Estimated by a model fitted to DFT

ML-predicted r2SCAN+rVV10 predicts that a ZrRu(110)/TaSi₂(101̄1) junction has an interface separation energy of 4.2 J/m2.
ML-predicted r2SCAN+rVV10 gives the N-terminated Ta₂N(0001)/Pd(111) interface (remark: this method has passed no lab check, and failed one on pairs that react) a work of interfacial separation per unit area of 2.51 J/m2.
ML-predicted r2SCAN+rVV10 gives an In₂S₃(001)/Rb₃AuO(100) junction an interface separation energy of 0.79 J/m2.
ML-predicted r2SCAN+rVV10 gives a MgAg(100)/Sr₃As₄(110) junction (remark: this method failed a lab check: work of separation) an interface separation energy of 1.08 J/m2.
ML-predicted r2SCAN+rVV10 gives a Pd(110)/α-W(110) junction an interface separation energy of 5.17 J/m2.
ML-predicted r2SCAN+rVV10 predicts that a K₂SO₄(001)/Zn₂V₂O₇(111) junction has an interface separation energy of 0.42 J/m2.
ML-predicted r2SCAN+rVV10 gives an InTaO₄(110)/RbSmSe₂(101̄4) junction an interface separation energy of 0.86 J/m2.
ML-predicted r2SCAN+rVV10 gives Fd-3m LiGa(100) on P63/mmc V2GaC(0001) an interface separation energy of 2.89 J/m2.
ML-predicted r2SCAN+rVV10 gives Pnma Ca2SiO4(010) on Cmc21 Ge2ON2(100) an interface separation energy of 2.76 J/m2.
ML-predicted r2SCAN+rVV10 gives a LaZn(110)/HfPdSn(110) junction (remark: this method failed a lab check: work of separation) an interface separation energy of 2.63 J/m2.
ML-predicted r2SCAN+rVV10 gives a MnAl(001)/SrMoO₄(101) junction (remark: this method failed a lab check: work of separation) an interface separation energy of 0.73 J/m2.
ML-predicted r2SCAN+rVV10 predicts that a Co₂FeAl(110)/RuAs₂(001) junction (remark: this method failed a lab check: work of separation) has an interface separation energy of 3.36 J/m2.